Estimates for ideal, clean interfaces

Calculations on P-62m Pd2Si(11-21) on P63/mmc Re(0001) with ML-r²SCAN+rVV10 yield a work of separation W_sep of 4.2 J/m².
Calculations on ScAl₃(110) on Zr₃Al₃C₅(0001) with ML-r²SCAN+rVV10 yield a work of separation W_sep of 2.4 J/m².